# Output of a DFT surrogate for real and hypothetical materials (not calculations)

At the ML-r2SCAN with HSE06 band edges level, a PtGe/AlGaN₂(101̄0) Schottky junction (remark: this method failed a lab check) shows an n-SBH of 2.0 eV.

At the ML-r2SCAN with HSE06 band edges level, a La₅Si₃/AlN(101̄0) Schottky junction (remark: this method failed a lab check) shows an n-SBH of 2.4 eV.

According to ML-r2SCAN with HSE06 band edges, ScPd3 on AlGaAs2(110) (remark: this method failed a lab check) has an n-SBH of 0.9 eV.

According to ML-r2SCAN with HSE06 band edges, a PtGe/3C-SiC(110) Schottky junction (remark: this method failed a lab check) has an n-SBH of 0.7 eV.

At the ML-r2SCAN with HSE06 band edges level, a V₂AlC/CdZnTe₂(110) Schottky junction (remark: this method failed a lab check) shows an n-SBH of 0.4 eV.

According to ML-r2SCAN with HSE06 band edges, a Ni₂P/O-terminated diamond(100) Schottky junction (remark: this method failed a lab check) has an n-SBH of 3.0 eV.

According to ML-r2SCAN with HSE06 band edges, an AuZn/SiGe(110) Schottky junction (remark: this method failed a lab check) has an n-SBH of 0.9 eV.

At the ML-r2SCAN with HSE06 band edges level, an Ag₃Sn/α-Ga₂O₃(0001) Schottky junction (remark: this method failed a lab check) shows an n-SBH of 1.6 eV.

According to ML-r2SCAN with HSE06 band edges, a VNi₂/In₂AsP(001) Schottky junction (remark: this method failed a lab check) has an n-SBH of 0.0 eV.

According to ML-r2SCAN with HSE06 band edges, YCu5 on GaN(10-10) (remark: this method failed a lab check) has an n-SBH of 0.9 eV.

At the ML-r2SCAN with HSE06 band edges level, V3Pd on 6H-SiC(000-1) (remark: this method failed a lab check) shows an n-SBH of 1.0 eV.

At the ML-r2SCAN with HSE06 band edges level, a Fe₃Ge/H-terminated diamond(110) Schottky junction (remark: this method failed a lab check) shows an n-SBH of 4.9 eV.

At the ML-r2SCAN with HSE06 band edges level, a Mo₃Si/c-BN(110) Schottky junction (remark: this method failed a lab check) shows an n-SBH of 3.0 eV.

At the ML-r2SCAN with HSE06 band edges level, a CoIn₂/4H-SiC(0001̄) Schottky junction (remark: this method failed a lab check) shows an n-SBH of 1.6 eV.

According to ML-r2SCAN with HSE06 band edges, ErSi on AlGaN2(10-10) (remark: this method failed a lab check; 4f levels left out) has an n-SBH of 1.7 eV.

At the ML-r2SCAN with HSE06 band edges level, a TiPdGe/Si(111) Schottky junction (remark: this method failed a lab check) shows an n-SBH of 0.4 eV.